Machine-learning estimates, not calculations

α-Al2O3, nearest-neighbor pair of a carbon interstitial and iron at an aluminum site
functional: ML-predicted HSE06
remark: shallow levels aren't counted
-3/-4 charge-state transition energy above the VBM: 8.08 eV

3C-SiC, one Te atom in place of a host Si atom directly beside the H-on-Si substitution
functional: estimated HSE06
remark: shallow levels aren't counted
position of the +1/0 level above the VBM: 1.8 eV

beta-Si3N4, C on N's site next to Na on Si's site
functional: ML-estimated HSE06
remark: shallow levels aren't counted
transition level below conduction band (-3/-4): 1.45 eV

bixbyite In2O3 in Ia-3, nearest-neighbor pair of a Na atom at an interstitial site and Sr on the In site
functional: surrogate HSE06
binding energy (attraction positive) for Sr_In(-1) + Na_i(+1) → Sr_In–Na_i(0): 0.51 eV

diamond cubic Si in Fd-3m, nearest-neighbor pair of a Cr atom at an interstitial site and Ag at a Si site
functional: ML-predicted HSE06
remark: shallow levels aren't counted
energy of the +1/0 transition below the conduction band bottom: 0.73 eV

wurtzite AlN, Ca_Al-Cr_i pair
functional: ML-estimated HSE06
remark: shallow levels aren't counted
energy of the +1/0 transition above the valence band top: 2.58 eV

WS2, Ge in interstitial configuration in the 0 charge state, bulk 2H
functional: surrogate HSE06
diffusion barrier: 0.95 eV

GaN, S on interstitial sites [+2], wurtzite
functional: ML-estimated HSE06
long-range migration barrier: 1.38 eV